Estimates from a network trained on simulations for possibly hypothetical materials.

Crystal; Space group; System; Functional; Heat-capacity-weighted anharmonic linewidth-to-frequency ratio in percent
BeCdSn2As4; P1; at 300 K; ML-r2SCAN; 0.67
Be2BPN4; Pc; at 300 K; ML-r2SCAN; 0.16
ScRhO3; P-421m; at 300 K; ML-r2SCAN; 1.09
AgNiHoF6; P-31c; at 300 K; ML-r2SCAN+U; 4.80
Li4SnS4; P-421c; at 300 K; ML-r2SCAN; 3.50
Mg8Hg3PtS12; P1; at 300 K; ML-r2SCAN; 2.93
BaEu(OH)2Cl2; P3m1; at 300 K; ML-r2SCAN; 5.86
La2ZrSe5; Pnma; at 300 K; ML-r2SCAN; 1.86
PdCrNbO6; P42nm; at 300 K; ML-r2SCAN+U; 1.25
Pd3CuF8; R-3m; at 300 K; ML-r2SCAN; 2.80
Bi2ZnO4; I4cm; at 300 K; ML-r2SCAN; 4.07
Cd2ZnO3; Cmc21; at 300 K; ML-r2SCAN; 1.47
Tl3Cu2V2O8; P-1; at 300 K; ML-r2SCAN+U; 6.31
Ba2CaRhO6; Fm-3m; at 300 K; ML-r2SCAN; 2.85
CaIn2Se4; R-3m; at 300 K; ML-r2SCAN+rVV10; 1.24
Ba5Sn5As8P6; P21/c; at 300 K; ML-r2SCAN+rVV10; 1.97
Ag3MoF6; P-31c; at 300 K; ML-r2SCAN+U+rVV10; 7.90
BaCo(SO4)2; P-1; at 300 K; ML-r2SCAN+U; 6.21
Ag2LuInS4; Pmn21; at 300 K; ML-r2SCAN+rVV10; 5.17
Ni2BiTaO6; R3; at 300 K; ML-r2SCAN+U; 3.03
Sn2YSbO6; C2/c; at 300 K; ML-r2SCAN; 3.05
C12H20O5; C2; at 300 K; ML-r2SCAN+U; 5.90
LiSn2As3; Cc; at 300 K; ML-r2SCAN+rVV10; 0.82
Sr2Hf7O16; R-3; at 300 K; ML-r2SCAN; 2.07
CdZn2Be2S5; P21; at 300 K; ML-r2SCAN+rVV10; 1.09
Rb3AcBi2O6; P-3m1; at 300 K; ML-r2SCAN; 4.74
Sc3NbGe2O10; Fd-3m; at 300 K; ML-r2SCAN; 3.94
PWO (PbWO4); Cmmm; at 300 K; ML-r2SCAN+U; 4.78
Dy3Si2Se8I; C2/c; at 300 K; ML-r2SCAN; 3.79
CaGeF6; R-3; at 300 K; ML-r2SCAN; 6.14
SrZnCr2O8; R-3; at 300 K; ML-r2SCAN; 5.79
Ba3La2O5Se; P4/mmm; at 300 K; ML-r2SCAN; 6.25